Estimates for ideal, clean interfaces

| Formula | Method | Remark | Work of separation [J/m²] |
|---|---|---|---|
| R-3m PtCoO2(0001) on C2/m Lu2Si2O7(010) | ML-predicted r2SCAN+rVV10 | this method failed a lab check: work of separation | 1.96 |
| Pm-3m MgAu(110) on I4/mcm Ta2Si(211) | ML-predicted r2SCAN+rVV10 | - | 2.53 |